Surrogate-model predictions

{"compound": "α-SnO", "system": "complex of a vacant O site and substitutional Zr on the Sn site at nearest-neighbour separation", "method": "ML-estimated HSE06", "remark": "shallow levels aren't counted", "transition level below conduction band (+2/0) [eV]": 0.3}
{"compound": "zircon-type HfSiO4", "system": "complex of substitutional La on the Hf sublattice and Mn in place of one Si atom", "method": "ML-predicted HSE06", "remark": "shallow levels aren't counted", "transition level below conduction band (+1/0) [eV]": 6.2}
{"compound": "wurtzite GaN", "space_group": "P63mc", "system": "extra N atom between lattice sites next to a vacancy left by a missing Ga atom", "method": "estimated HSE06", "remark": "shallow levels aren't counted", "transition level below conduction band (0/-1) [eV]": 0.97}
{"compound": "monoclinic ZrO2", "system": "complex of Ga at a site normally held by Zr and the Ga_O substitutional defect at nearest-neighbour separation", "method": "estimated HSE06", "remark": "shallow levels aren't counted", "depth of the -1/-2 level below the CBM [eV]": 1.64}
{"compound": "zinc-blende ZnSe", "space_group": "F-43m", "system": "Li_Zn-P_Zn complex", "method": "estimated HSE06", "remark": "shallow levels aren't counted", "E_C − ε(0/-2) [eV]": 0.27}
{"compound": "InGaZnO4", "space_group": "P2/m", "system": "B on In's site next to N on O's site, an ordered alloy", "method": "surrogate HSE06", "remark": "shallow levels aren't counted", "+4/+3 thermodynamic level below the CBM [eV]": 1.76}
{"compound": "wurtzite AlN", "space_group": "P63mc", "system": "carbon on the nitrogen site paired with niobium substituting for aluminum", "method": "surrogate HSE06", "remark": "shallow levels aren't counted", "0/-1 thermodynamic level below the CBM [eV]": 0.86}
{"compound": "zinc-blende ZnTe", "system": "F on Te's site next to P on Te's site", "method": "estimated HSE06", "remark": "shallow levels aren't counted", "E_C − ε(0/-2) [eV]": 0.43}
{"compound": "HfZrO4", "space_group": "Pc", "system": "La on Hf's site next to a vacancy of Hf, an ordered alloy", "method": "surrogate HSE06", "remark": "shallow levels aren't counted", "-2/-3 thermodynamic level below the CBM [eV]": 3.67}
{"compound": "A-La2O3", "system": "complex of carbon in place of one oxygen atom and sodium at a lanthanum site", "method": "ML-estimated HSE06", "remark": "shallow levels aren't counted", "transition level below conduction band (+4/+2) [eV]": 2.45}
{"compound": "2H-MoS2", "system": "P at a S site beside a B_Mo substitution", "method": "ML-predicted HSE06", "remark": "shallow levels aren't counted", "depth of the -1/-2 level below the CBM [eV]": 0.5}
{"compound": "rock-salt MgO", "system": "nearest-neighbor pair of substitutional S on the O sublattice and Lu at a Mg site", "method": "ML-predicted HSE06", "remark": "shallow levels aren't counted", "+3/+2 transition level relative to the CBM (downward) [eV]": 6.39}
{"compound": "bixbyite Y2O3", "system": "Y vacancy with the Ni-on-Y substitution as its nearest neighbour", "method": "estimated HSE06", "remark": "shallow levels aren't counted", "distance of the -4/-5 level below the conduction band [eV]": 0.4}
{"compound": "CuAu-I ordered InGaAs2", "space_group": "P-4m2", "system": "extra, interstitial O atom beside a W atom occupying a Ga site, an ordered alloy", "method": "surrogate HSE06", "remark": "shallow levels aren't counted", "distance of the +2/+1 level below the conduction band [eV]": 0.46}
{"compound": "α-quartz SiO2", "system": "Mg on the Si site next to interstitial Na", "method": "ML-predicted HSE06", "remark": "shallow levels aren't counted", "transition level below conduction band (0/-1) [eV]": 5.68}
{"compound": "Si2N2O", "space_group": "Cmc21", "system": "Cl at a site normally held by N directly beside P at a site normally held by Si", "method": "ML-predicted HSE06", "remark": "shallow levels aren't counted", "transition level below conduction band (+1/-1) [eV]": 2.21}